Formula & Symmetry & Method & Result \\
\hline
B$_2$AsP & Pmma & ML-r2SCAN meta-GGA & average linear thermal expansion coefficient at room temperature 4.1 ppm/°C \\
CaSrSb$_2$O$_7$ & Immm & ML-r2SCAN meta-GGA & average linear thermal expansion coefficient at room temperature 8.0 ppm/°C \\
monoclinic BiAl2Sb3 & Cc & ML-r2SCAN, quasi-harmonic to first order & average linear CTE at room temperature (r2SCAN) 5.4 ppm/°C \\
TlSeCl & P2$_1$/c & ML-r2SCAN+rVV10, quasi-harmonic to first order & average linear CTE at room temperature (r2SCAN) 29.1 ppm/°C \\
Ti$_3$NbC$_4$ & I4/mmm & ML-r2SCAN, quasi-harmonic to first order & average linear CTE at room temperature (r2SCAN) 6.1 ppm/°C \\
AgAuTe$_2$ & P2/m & ML-r2SCAN meta-GGA & average linear thermal expansion coefficient at room temperature 17.7 ppm/°C \\
Zr$_2$Ti$_3$Zn$_5$O$_{15}$ & P$\bar{1}$ & ML-r2SCAN meta-GGA & average linear thermal expansion coefficient at room temperature 6.9 ppm/°C \\
YB4 & P4/mbm & ML-r2SCAN, quasi-harmonic to first order & average linear CTE at room temperature (r2SCAN) 5.4 ppm/°C \\
manganese monogermanide & Pm$\bar{3}$m & ML-r2SCAN meta-GGA & average linear thermal expansion coefficient at room temperature 25.9 ppm/°C \\
Ra$_6$SnO$_8$ & Fm$\bar{3}$m & ML-r2SCAN, quasi-harmonic to first order & average linear CTE at room temperature (r2SCAN) 12.3 ppm/°C \\
CsSi$_{21}$As$_3$ & P$\bar{3}$1m & ML-r2SCAN, quasi-harmonic to first order & average linear CTE at room temperature (r2SCAN) 6.3 ppm/°C \\
Sr$_3$Au$_3$Si & C2/m & ML-r2SCAN, quasi-harmonic to first order & average linear CTE at room temperature (r2SCAN) 16.7 ppm/°C \\
Nb$_4$P$_5$ & I4/m & ML-r2SCAN, quasi-harmonic to first order & average linear CTE at room temperature (r2SCAN) 7.3 ppm/°C \\
SmPdP$_2$ & P4/nmm & ML-r2SCAN, quasi-harmonic to first order & average linear CTE at room temperature (r2SCAN) 13.3 ppm/°C \\
HfTiTe & Cmmm & ML-r2SCAN, quasi-harmonic to first order & average linear CTE at room temperature (r2SCAN) 10.3 ppm/°C \\
hafnium(III) nitride & Fm$\bar{3}$m & ML-r2SCAN, quasi-harmonic to first order & average linear CTE at room temperature (r2SCAN) 6.6 ppm/°C \\
Zn$_{20}$Fe$_3$Cu$_{21}$Ge$_4$ & P2/m & ML-r2SCAN meta-GGA & average linear thermal expansion coefficient at room temperature 18.5 ppm/°C \\
Sc$_2$MoO$_6$ & C2/c & ML-r2SCAN meta-GGA & average linear thermal expansion coefficient at room temperature 8.5 ppm/°C \\
MnGaB & P$\bar{6}$ & ML-r2SCAN, quasi-harmonic to first order & average linear CTE at room temperature (r2SCAN) 13.7 ppm/°C \\
SnP$_7$ & C2/c & ML-r2SCAN, quasi-harmonic to first order & average linear CTE at room temperature (r2SCAN) 10.6 ppm/°C \\
Co$_5$Ir$_2$ & C2/m & ML-r2SCAN, quasi-harmonic to first order & average linear CTE at room temperature (r2SCAN) 9.6 ppm/°C \\
TmMnGe & Pnma & ML-r2SCAN, quasi-harmonic to first order & average linear CTE at room temperature (r2SCAN) 12.1 ppm/°C \\
Co$_5$NbGa$_2$ & I4/mcm & ML-r2SCAN meta-GGA & average linear thermal expansion coefficient at room temperature 11.6 ppm/°C \\
Ga$_3$FeO$_6$ & R$\bar{3}$ & ML-r2SCAN meta-GGA & average linear thermal expansion coefficient at room temperature 7.8 ppm/°C \\